All values below are estimates from a machine-learned model of what the named method would give, not calculations or measurements. Some random noise has been added.

What does ML-HSE06 hybrid DFT give for the binding energy (positive if they attract) (between neutral defects) of a Cr–Pt defect pair (Cr_{Ge}–Pt_{i}) in germanium? about 1.5 eV.
In the ML-HSE06 hybrid DFT description of C_Ge-C_Ge in Ge, the binding energy (positive if they attract) (between neutral defects) is -1.3 eV.
ML-HSE06 hybrid DFT | a monovacancy with one C substituted in its first shell in diamond cubic Si after capturing Na at an interstitial site | trapping energy (energy released when the neutral cluster binds one more neutral interstitial) | 3.7 eV
Turning to a single Nb interstitial attached to a vacancy decorated with four Al on adjacent substitutional sites in elemental silicon (Si), the ML-HSE06 hybrid DFT capture energy (drop in energy on adding one neutral interstitial to the neutral cluster) amounts to about 1.7 eV.
Using ML-HSE06 hybrid DFT, we find that the binding energy (positive if they attract) (between neutral defects) for fluorine on a lattice site neighboring nitrogen on a lattice site in α-germanium is 1.7 eV.
In ML-HSE06 hybrid DFT, the complex binding energy (positive means attraction) for neutral pair from neutral constituents associated with interstitial H next to interstitial Ru in zinc-blende SiGe (F-43m, an ordered alloy) is 1.31 eV.
